Values estimated by a neural network for materials that may not exist (not first-principles results).

Cd0.25Zn0.75O/GaN on Al0.8125Ga0.1875N(0001) by ML-HSE06 with spin–orbit coupling (remark: this method failed a lab check) => electron barrier from the first layer into the second 0.97 eV
Ga0.5In0.5As/In0.375Al0.5625Ga0.0625As (substrate: InP(001)) by ML-HSE06 with spin–orbit coupling (remark: this method failed a lab check) => electron barrier from the first layer into the second 0.58 eV
In0.0625Al0.9375As0.9375P0.0625/Ga0.4375Al0.5625As (substrate: GaAs(001)) by ML-HSE06 with spin–orbit coupling (remark: this method failed a lab check) => electron barrier from the first layer into the second 0.23 eV
Al0.5625Ga0.4375As/InAs on Ge(110) by ML-HSE06 with spin–orbit coupling (remark: this method failed a lab check) => electron barrier from the first layer into the second -0.92 eV
Cd0.125Zn0.875Se/InP (substrate: InP(001)) by ML-HSE06 with spin–orbit coupling (remark: this method failed a lab check) => electron barrier from the first layer into the second -0.21 eV
Ga0.1875In0.8125As/Ga0.125In0.875As (substrate: InP(001)) by ML-HSE06 with spin–orbit coupling (remark: this method failed a lab check) => electron barrier from the first layer into the second -0.02 eV
InAs/Al0.625Ga0.375As0.4375P0.5625 (substrate: Al0.875Ga0.125P(110)) by ML-HSE06 with spin–orbit coupling (remark: this method failed a lab check) => electron barrier from the first layer into the second 0.80 eV
Al0.4375Ga0.5625Sb/MgS0.5Te0.5 on Zn0.125Cd0.875Se(001) by ML-HSE06 with spin–orbit coupling (remark: this method failed a lab check) => electron barrier from the first layer into the second 0.08 eV
AlP0.5As0.5/Al0.5Ga0.5As0.6875Sb0.3125 (substrate: GaAs(001)) by ML-HSE06 with spin–orbit coupling (remark: this method failed a lab check) => electron barrier from the first layer into the second 0.45 eV
In0.5Al0.5As0.875P0.125/GaSb0.375As0.625 (substrate: InP(001)) by ML-HSE06 with spin–orbit coupling (remark: this method failed a lab check) => electron barrier from the first layer into the second -0.19 eV
Al0.875In0.125P/ZnSe (substrate: GaAs(001)) by ML-HSE06 with spin–orbit coupling (remark: this method failed a lab check) => electron barrier from the first layer into the second 0.20 eV
In0.6875Ga0.3125As0.625Sb0.375/AlSb on Al0.5Ga0.5Sb(001) by ML-HSE06 with spin–orbit coupling (remark: this method failed a lab check) => electron barrier from the first layer into the second 1.23 eV
Hg0.6875Zn0.3125Se0.125Te0.875/Hg0.625Cd0.375S0.125Te0.875 (substrate: CdTe(001)) by ML-HSE06 with spin–orbit coupling (remark: this method failed a lab check) => electron barrier from the first layer into the second -0.03 eV
GaSb0.5As0.5/MgS (substrate: GaAs(001)) by ML-HSE06 with spin–orbit coupling (remark: this method failed a lab check) => electron barrier from the first layer into the second 0.39 eV
ZnO/Ga0.125Al0.875N (substrate: Al0.75Ga0.25N(0001)) by ML-HSE06 with spin–orbit coupling (remark: this method failed a lab check) => electron barrier from the first layer into the second 1.58 eV
Ga0.5In0.5As/Al0.9375In0.0625As (substrate: InP0.6875Sb0.3125(001)) by ML-HSE06 with spin–orbit coupling (remark: this method failed a lab check) => electron barrier from the first layer into the second 0.73 eV